formula; symmetry; system; theory; IP [eV]
Bi₂Se₂O₅(SeO₃)₂; P2₁/c; (101̄)-oriented surface, from the bulk band edges; ML-r2SCAN; 6.5
NaSiB6; Cmce; (110) surface, from the bulk band edges; ML-r2SCAN; 4.6
hexagonal perovskite rubidium nickel chloride; -; (112̄0)-oriented surface, from the bulk band edges; ML-HSE06; 7.8
BiWO₄; P2₁/c; (111̄)-oriented surface, from the bulk band edges; ML-r²SCAN+U; 5.1
PbNi₂Fe(PO₄)₃; Imma; (110)-oriented surface, from the bulk band edges; ML-r²SCAN+U; 7.1
Ba₃Y₂O₆; I4/mmm; (001)-oriented surface, from the bulk band edges; ML-r2SCAN; 4.4
Ca2ZnP2; Cmc21; (110) surface, from the bulk band edges; ML-r²SCAN+rVV10; 3.4
MnCrO4; P2/m; (001) surface, from the bulk band edges; ML-r²SCAN+rVV10; 7.4